Estimates from a network trained on simulations:

When In2MgS3Se in P41, No. 76 is calculated with ML-r²SCAN+rVV10, the widest phonon gap is 6 cm-1.
When La2IrZn7 in P-4m2 is calculated with ML-r2SCAN meta-GGA, the interband ε2 (5 eV) is 7.25.